Estimated by a model fitted to DFT

| Compound | Symmetry | System | Theory | Remark | Result |
|---|---|---|---|---|---|
| monoclinic ZrO2 | - | substitutional Ca on the Zr site paired with Co at an interstitial site at nearest-neighbour distance | ML-HSE06 | - | energy released by the reaction Ca_Zr(-2) + Co_i(-1) → Ca_Zr–Co_i(-3) 0.1 eV |
| m-HfO2 | - | Sn on Hf's site next to interstitial C | ML-HSE06 | shallow levels aren't counted | transition level above valence band (+2/+1) 2.96 eV |
| TiO2 | I41/amd | Mn interstitial in charge state +2, anatase | ML-predicted r2SCAN | - | kinetic barrier to long-range diffusion 0.81 eV |
| β-Ga2O3 | - | Zr in place of one Ga atom beside Nb replacing a Ga atom | ML-estimated HSE06 | - | binding energy of the complex formed via Nb_Ga(+2) + Zr_Ga(+1) → Nb_Ga–Zr_Ga(+3) -0.58 eV |